Machine-learning estimates, not calculations

At the ML-predicted HSE06 level, diffusing Pt interstitials with charge +4 in LaAlO3 (rhombohedral) shows a migration barrier of 2.96 eV.